Learned estimates of DFT results (not calculations)

CoNi2Zn3 (Cmmm) / ML-r²SCAN / shear modulus 70 GPa
SrCu2Br4 (Fmmm) / ML-r2SCAN+rVV10 / shear modulus 10 GPa